Machine-learning estimates, not calculations

ML-predicted r2SCAN+rVV10 gives P4/mbm V3B2(201) on F-43m NdPdBi(110) (remark: this method failed a lab check: work of separation) an interfacial work of separation of 2.65 J/m².
ML-predicted r2SCAN+rVV10 predicts that Pm-3m LaMg(110) on Pm-3m PrHg(110) has an interfacial work of separation of 1.89 J/m².